Estimates, from a fitted model

For each compound: ML-estimated thermal conductivity [W m⁻¹ K⁻¹]; ML-estimated Debye temperature θ_D [kelvins]; ML-estimated enthalpy of formation [eV/at.]
MgSiN2Nd0.014Yb0.006O0.03: 17 859 -1.4
Tb5Si3AgO14: 2.0 433 -3.4
Rb3Bi2I6Cl3: 0.24 122 -1.1
NbCu3Se0.02S3.98: 3.9 288 -0.71
Li3Ge6P3N14: 12 683 -0.53
S0.08Se0.92: 1.0 152 0.02
Cu0.55Ag0.4InTe1.9Al0.1: 1.3 182 -0.32
Zn0.5Mg0.5Se (zinc magnesium selenide): 5.0 263 -1.2